{"compound": "crystalline NbZrN2 in contact with a-ZrO2", "method": "ML-DFT-r2SCAN", "remark": "a learned potential made the glass", "work of adhesion Wad for rigid separation [J/m2]": 2.4}
{"compound": "Sc3Al in contact with a-HfO2, interfacial oxygen 7 nm⁻²", "method": "ML-DFT-r2SCAN", "remark": "a learned potential made the glass", "work of adhesion Wad for rigid separation [J/m2]": 3.5}
{"compound": "Sr3Ir on amorphous HfO2", "method": "ML-DFT-r2SCAN", "remark": "a learned potential made the glass", "work of adhesion Wad for rigid separation [J/m2]": 2.4}
{"compound": "Mo3Sr on amorphous Al2O3", "method": "ML-DFT-r2SCAN", "remark": "a learned potential made the glass", "work of adhesion Wad for rigid separation [J/m2]": 2.1}
{"compound": "crystalline Ag3ZrLu4 in contact with a-HfO2, interfacial oxygen 2 nm⁻²", "method": "ML-DFT-r2SCAN", "remark": "a learned potential made the glass", "work of adhesion Wad for rigid separation [J/m2]": 4.0}
{"compound": "crystalline TiW in contact with a-Al2O3", "method": "ML-DFT-r2SCAN", "remark": "a learned potential made the glass", "work of adhesion Wad for rigid separation [J/m2]": 3.6}
{"compound": "Pb3Zr in contact with a-HfO2", "method": "ML-DFT-r2SCAN", "remark": "a learned potential made the glass", "work of adhesion Wad for rigid separation [J/m2]": 0.9}
{"compound": "crystalline MoTaC2 in contact with a-Al2O3, interfacial oxygen 4.5 nm⁻²", "method": "ML-DFT-r2SCAN", "remark": "a learned potential made the glass", "work of adhesion Wad for rigid separation [J/m2]": 2.1}
{"compound": "Mo in contact with a-HfSiO4", "method": "ML-DFT-r2SCAN", "remark": "a learned potential made the glass", "work of adhesion Wad for rigid separation [J/m2]": 1.7}
{"compound": "V3Ba in contact with a-ZrO2", "method": "ML-DFT-r2SCAN", "remark": "a learned potential made the glass", "work of adhesion Wad for rigid separation [J/m2]": 2.6}
{"compound": "largely disordered AlMg on amorphous HfO2", "method": "ML-DFT-r2SCAN", "remark": "a learned potential made the glass", "work of adhesion Wad for rigid separation [J/m2]": 2.2}
{"compound": "ReTi in contact with a-HfSiO4", "method": "ML-DFT-r2SCAN", "remark": "a learned potential made the glass", "work of adhesion Wad for rigid separation [J/m2]": 2.6}
{"compound": "Co3Nb in contact with a-HfO2", "method": "ML-DFT-r2SCAN", "remark": "a learned potential made the glass", "work of adhesion Wad for rigid separation [J/m2]": 2.6}
{"compound": "CaPb on amorphous Al2O3", "method": "ML-DFT-r2SCAN", "remark": "a learned potential made the glass", "work of adhesion Wad for rigid separation [J/m2]": 1.8}
{"compound": "Ni3Mn in contact with a-HfO2, interfacial oxygen 2 nm⁻²", "method": "ML-DFT-r2SCAN", "remark": "a learned potential made the glass", "work of adhesion Wad for rigid separation [J/m2]": 2.3}
{"compound": "Ta3La in contact with a-ZrO2", "method": "ML-DFT-r2SCAN", "remark": "a learned potential made the glass", "work of adhesion Wad for rigid separation [J/m2]": 2.9}